Machine-learning estimates, not calculations

Formula; System; Method; Binding energy (positive if they attract) (Be_Hf(-2) + v_Hf(-4) → Be_Hf–v_Hf(-6)) [eV]
monoclinic HfO2; complex of Be replacing a Hf atom and a Hf vacancy; ML-predicted HSE06; -0.92